| Crystal | Space group | Case | Method | Remark | Result |
|---|---|---|---|---|---|
| GaB₁₂C₂ | #8 | calculated at 300 K | ML-r2SCAN meta-GGA | - | isotopically pure lattice thermal conductivity 33 W/(m K) |
| Sc3Ru4Al | Pmmm | - | ML-r2SCAN meta-GGA | - | bulk modulus 163 GPa |
| Pb₃ZrTi₂O₉ | #25 | vacancy on the zirconium sublattice, at the defect's most favorable μ limit | ML-r2SCAN with HSE06 band edges | further charges may be stable | formation energy with Fermi level in mid gap 0.00 eV |
| ZrZn₄Al₃ | #166 | - | ML-r2SCAN meta-GGA | - | plasma frequency 4.89 eV |